Estimates, from a fitted model

For each compound: ML-estimated dielectric constant; ML-estimated energy gap [eV]
C2/m Hg6Se7Ti2 = 23.4 1.20
Rb2Mn3Se4O13 = 8.5 3.83
B3K3LaNdO9 = 10.3 5.45
O6PrTaV = 33.1 2.29
Pr2Mn2Te2MoO14 = 15.9 2.21
B3Ca4CeO10 = 10.4 4.53
MgMn2O6Te = 13.3 2.89
BaO12Rb2V4 = 10.1 2.77
Mg4Sb2O9 = 9.1 4.53
Ca1.88Sr0.12Si5N8 = 11.4 4.56
Eu3O16Re2V3 = 20.3 1.13
Bi4Mg3Ni6O28Te5 = 16.0 2.77
Cd0.83Mg0.17O = 16.5 2.67
SrHf0.16Ti0.84O3 = 232 3.26
P-3m1 Ca3O15Sr2Ta4 = 33.9 4.30
Br4CsNbO = 9.3 2.20
Al0.6In0.4As = 12.1 1.79
Yb1.5Er0.5O3 = 14.7 4.69
Ba3O6Tl2 = 22.8 1.84
FeO8S2Tb2Te = 10.4 2.51
Ba5Ir2O9 = 18.8 0.31
Al2Ba2CaO6 = 14.4 5.97
VSb(MoO4)2 = 23.6 1.28
Ag2Ba4S5 = 12.5 2.66